TiMnGa2Ir10 in P-6m2 by ML-r2SCAN -> T<sub>vis</sub> of a 10 nm film 12.1 %